Machine-learning estimates, not calculations

[surrogate r²SCAN+rVV10] tetragonal Hf3Ge2(111) grown on hexagonal GaN(10-10) (remark: this method failed a lab check: work of separation): work of separation = 3.02 J/m²
[surrogate r²SCAN+rVV10] P-6m2 LiPd(10-10) on I41/amd Sn(110): work of separation = 2.55 J/m²
[surrogate r²SCAN+rVV10] hexagonal Ru2B3(10-10) grown on hexagonal TiB2(10-12): work of separation = 4.93 J/m²
[surrogate r²SCAN+rVV10] tetragonal V3S(110) grown on tetragonal TaMoN(001): work of separation = 3.08 J/m²